Predictions of a model fitted to DFT for possibly hypothetical materials (not simulated directly).

formula & symmetry & case & method & remark & result \\
\hline
CaHf$_4$Nb$_2$ZnP$_4$N$_5$ & P4/mmm & - & ML-DFT-r2SCAN & - & plasma energy 3.8 eV \\
BaF$_2$(110) (Fm$\bar{3}$m)/ZnSe(111)A (F$\bar{4}$3m) interface & - & - & ML-r2SCAN+rVV10 & this method failed a lab check & interface separation energy 0.6 J m-2 \\
Fd-3m Ca2Ta2O7(110) on Ima2 Ca2Al2O5(110) & - & - & ML-r2SCAN+rVV10 & this method failed a lab check & interface separation energy 2.0 J m-2 \\
(011) MgGa$_2$Si$_2$O$_8$ surface & Imm2 & - & ML-DFT-r2SCAN & - & E$_{vac}$ − E$_{VBM}$ 7.7 eV \\
amorphous 84.2SnO$_2$-5.3Al$_2$O$_3$-10.5ZnO (mol%) & - & - & ML-r2SCAN with HSE06's shift & a learned potential made the glass; this method failed a lab check & estimated Tauc gap 2.3 eV \\
RbScS$_3$ & P2$_1$/c & C$_\text{S}$ center, at the allowed chemical potentials that minimize its formation energy & ML-r2SCAN+rVV10 with HSE06 band edges & further charges may be stable & E$_{form}$ (E$_F$ at midgap) 4.3 eV \\
Ac$_9$TaInTe$_4$O$_{12}$ & P$\bar{1}$ & Ta$_\text{i}$ center & ML-r2SCAN with HSE06 band edges & further charges may be stable & (0/−) defect level above the top of the valence band 1.0 eV \\
YSc9ZnSe2S7 & P212121 & (001) surface & ML-RPBE & - & E$_{ad}$ of H using RPBE -0.3 eV \\
TaGe$_{15}$B$_8$As$_8$ & C2 & - & ML-DFT-HSE06 & - & estimated bandgap energy 0.5 eV \\
amorphous Y$_{0.92}$Al$_{0.08}$O$_{1.186}$N$_{0.209}$ & - & - & ML-r2SCAN with HSE06's shift & a learned potential made the glass; this method failed a lab check & estimated Tauc gap 3.7 eV \\
β-Al0.25In0.5Ga1.25O3/β-Al1.5Ga0.5O3 on β-Al0.75In0.5Ga0.75O3(001) & - & - & an ML model of a dielectric-dependent hybrid with spin–orbit coupling & this method failed a lab check & E$_c$(β-Al$_{1.5}$Ga$_{0.5}$O$_3$) - E$_c$(β-Al$_{0.25}$In$_{0.5}$Ga$_{1.25}$O$_3$) 1.3 eV \\
amorphous 86P$_2$O$_5$-14Y$_2$O$_3$ (mol%) & - & - & ML-r2SCAN+rVV10 & a learned potential made the glass & formation energy -2.5 eV atom⁻¹ \\
SrFe$_{15}$AuO$_{19}$ & Cmm2 & - & ML-r2SCAN+U & - & electron effective mass 11 m_e \\
amorphous Ta60Al31Sb9 oxide & - & - & ML-r2SCAN+rVV10 & a learned potential made the glass & formation energy -2.9 eV atom⁻¹ \\
Zn8Ag8Sn8B8SeO31 & P-1 & Ag and Zn on each other's sites, charge: 0 & ML-DFT-r2SCAN & - & E$_f$ (close antisite pair) 1.1 eV \\
amorphous 76.5ZrO$_2$-11.7La$_2$O$_3$-11.7Al$_2$O$_3$ (mol%) & - & - & ML-r2SCAN+rVV10 & a learned potential made the glass & Young's modulus (Y) 124 GPa \\
Co$_2$FeAl(110) (Fm$\bar{3}$m)/ZrO$_2$(100) (P4$_2$/nmc) interface & - & - & ML-r2SCAN+rVV10 & this method failed a lab check & interface separation energy 1.5 J m-2 \\
Ti$_3$O(0001) (P$\bar{3}$1c)/WSe$_2$(0001) (P6$_3$/mmc) stack & - & - & ML-r2SCAN+rVV10 with HSE06 band edges & this method failed a lab check & n-type SBH 0.5 eV \\
MgInI3 & R-3m & - & ML-r2SCAN+rVV10 & - & shear elastic modulus 8 GPa \\
AlIrSe$_3$ & R3m & - & ML-DFT-HSE06 & - & estimated bandgap energy 1.8 eV \\
junction between BaSnO$_3$ and LaScO$_3$, coherently strained to (001)-oriented LaScO$_3$ & - & - & an ML model of a dielectric-dependent hybrid with spin–orbit coupling & this method failed a lab check & E$_c$(LaScO$_3$) - E$_c$(BaSnO$_3$) 3.3 eV \\
solid solution of chromium in cobalt at a temperature of 750 K & - & - & ML-DFT-r2SCAN & - & Gibbs free energy of grain boundary segregation -0.2 eV \\
BaSb(AsO$_4$)$_2$ & P$\bar{3}$ & - & ML-DFT-r2SCAN & - & estimated bandgap energy 0.1 eV \\
Fd-3m Ca2Ta2O7(110) on Pnma MoO3(100) & - & - & ML-r2SCAN+rVV10 with HSE06 band edges & - & E$_v$(Ca$_2$Ta$_2$O$_7$) - E$_v$(MoO$_3$) 2.5 eV \\
Ga$_2$SbN & P$\bar{4}$m2 & interstitial N (N$_\text{i}$) diffusion, path: the easiest & ML-r2SCAN+rVV10 on a learned potential's paths & - & activation barrier for hopping 1.3 eV \\
W$_{46}$Ge$_{28}$Ni$_{15}$C$_{11}$ glass & - & - & ML-DFT-r2SCAN & a learned potential made the glass & mass density 13.1 g cm⁻³ \\
amorphous La$_{0.41}$Al$_{0.31}$Si$_{0.17}$B$_{0.11}$O$_{0.776}$N$_{0.539}$ & - & - & ML-r2SCAN+rVV10 & a learned potential made the glass & mass density 4.7 g cm⁻³ \\
SrCuF4 & I4/mcm & neutral Cu vacancy, Cu-rich & ML-DFT-r2SCAN & - & energy of formation 4.9 eV \\
Ta$_3$TiBeV$_4$Rh & Cmmm & - & ML-DFT-r2SCAN & - & plasma energy 3.5 eV \\
STO (SrTiO$_3$) & Pna2$_1$ & - & ML-DFT-r2SCAN & - & static ε$_r$ 92 \\
AlGaN$_2$(0001) with an IrSn overlayer & - & - & ML-DFT-r2SCAN & - & specific interfacial energy 1.6 J m-2 \\
Sr$_3$BO & Pm$\bar{3}$m & - & ML-r2SCAN+rVV10 & - & estimated bandgap energy 0.0 eV \\